Estimated by a model fitted to DFT

* ScAl3(110) on a Nb(111) substrate: ML-predicted r2SCAN+rVV10 work of separation (WoS) 3.8 J m-2